All results below come from a machine-learned surrogate that estimates what the named method would give; none is a calculation or measurement. Some random noise has been added.

The entry for the gold interstitial at the interface between YZn and Si(110) (remark: an idealized interface) records the estimated r²SCAN dopant segregation energy (positive if the dopant prefers the semiconductor interior to every interface site) as -2.69 eV.
The predicted incremental binding energy (separate cluster and interstitial minus the combined complex, all neutral) for a vacant site bordered by two Si in substitutional positions in germanium with the Pd_i defect attached, using estimated HSE, is 3.8 eV.
The entry for the complex formed by interstitial Mn and a W substitutional on Si (Mn_i–W_Si) in zinc-blende Si0.5Ge0.5 (modeled as an ordered alloy) records the estimated HSE pairing energy for neutral defects (energy cost of separating the pair) as 2.0 eV.
For substitutional zinc on the Si site at the plane of contact between Ca5Ge3 and SiGe(110) (remark: an idealized interface), the estimated r²SCAN segregation energy (final minus initial energy as the dopant leaves the semiconductor interior for the best interface site) is -1.4 eV.
With exchange and correlation described by estimated r²SCAN, the bulk-to-interface segregation energy for one ruthenium atom in an interstitial position sitting between the MoSi2 (MoSi2 type) film and the Ge(110) surface (remark: an idealized interface) is -2.4 eV.
Applied to a dopant-vacancy complex of composition SbBi2V in Si-I (remark: all defects neutral), estimated HSE gives the total cluster binding energy as 5.3 eV.
System: Ta(110)/TiO2-terminated cubic perovskite-type SrTiO3(001) with 1.2e15 oxygen atoms per square centimetre between film and substrate (remark: this method failed a lab check: a work of adhesion's change between two substrates); functional: estimated r2SCAN+rVV10; relaxed separation work (lower of the values for leaving the impurity on the film or on the substrate): about 1.37 J/m2.
According to estimated r²SCAN, the work of adhesion (energy per area to part the interface into relaxed surfaces, leaving the impurity where the energy is lower) for the Pt(001)/scheelite-type SrMoO4(112) junction incorporating 0.38 ML of sulfur (remark: not checked against measurements) equals about 0.14 J/m2.
With exchange and correlation described by estimated HSE, the binding energy Eb for neutral defects (positive if bound) for a pair made of Au substituting for Ge and an interstitial Fe atom in zinc-blende GeSi (modeled as an ordered alloy) is 1.2 eV.
Turning to the vacancy-S pair (V_Te–S_i) in cadmium(II) telluride, the estimated HSE binding energy (positive if they attract) (between neutral defects) amounts to about 4.2 eV.
Estimated HSE puts the incremental interstitial binding energy for the chlorine interstitial trapped by the dopant-decorated vacancy Al4V in diamond-cubic Ge (#227) (remark: all defects neutral) at 5.2 eV.
